Estimates, from a fitted model

# ML-estimated volume per atom [Å^3]; ML-estimated thermal conductivity [W/m·K]; ML-estimated incompressibility [gigapascals]; ML-estimated formation enthalpy [eV atom⁻¹]
LaFeAsO0.76F0.24: 17.9 2.58 89 -2.02
Cu0.69InTe2Co0.31: 29 1.86 39.6 -0.30
NaAlCr2O8: 13.1 3.69 45.5 -2.10
Rb2WO2F4: 17.2 0.93 22.9 -2.76
La2Ta3V2IO18: 14.9 1.62 83 -2.79
BaEr2Si3S10: 23 0.90 43.9 -1.54
LaSn4Rh2: 22 8.0 106 -0.70
Tm3Sn4Pd4: 21 11.7 102 -0.92
YbAgH2S2O9: 11.8 2.10 54 -1.78
Sb6Te: 31 11.5 38.6 -0.05
CGaAl: 12.7 12.5 137 -0.12
AgB2AsSe2: 18.0 2.18 65 -0.14
Ba2GdTaO6: 15.3 2.83 148 -3.45
KTaO2 (P-1, no. 2): 12.9 9.6 154 -2.41
Ba4B2SeO10: 15.6 1.59 69 -2.73
KBaSbO4 (Pnma, no. 62): 17.3 1.91 57 -2.29
CuC0.98P0.02SNI0.04: 17.3 2.29 37.8 0.15
Rb5Ga3Se7 (C2/m, no. 12): 32 0.94 20.7 -1.19
Ba6Al5H27: 12.6 3.10 35.7 -0.42
Sr0.8Fe0.2Cd2P2: 23 1.85 60 -0.59
RbEr2RhS7: 23 1.66 47.6 -1.45
BaSe2Mg2Ge2: 26 1.27 42.5 -1.09
H2N9O5Si3Tb: 13.8 3.74 40.0 -1.06
La3SiN3.51Cl0.49F: 16.4 2.44 108 -2.17
GaPd3: 14.4 38.7 171 -0.51
TiHf4InN4: 13.3 9.8 210 -1.58
SmFeP2H5NO9: 10.4 1.62 66 -1.93
SiIr3Fe: 13.5 5.8 284 -0.41
SrOsF6: 13.5 1.41 46.8 -2.73
KF0.05Br0.95: 35 2.59 15.8 -2.06
Zn3P3BrO10: 13.5 2.04 67 -2.26
K4W5H4Te2O23: 13.9 1.04 40.7 -1.90